Estimates, from a fitted model

# ML-estimated bulk modulus K [GPa]; ML-estimated characteristic Debye temperature [kelvin]
F2 (No. 194) 3.9 156
Te6P 20 132
NdNi4Au 140 315
Pt2B3 270 347
Pnma Sn2GeO4 39 298
Pbcm TmCrSb3 80 221
Ni2As3 120 341
Pt4N 250 214
Zr4Cu2O 140 281
AsSeF 18 178
S3Sn7 39 196
Ga0.75Al0.25F3 36 475
Cu0.4Ni2.6O 170 381
Ti0.8257Ru0.0083Zr0.264Al0.902 110 474
CeB2Nb2 150 402
CuTa2O4 190 369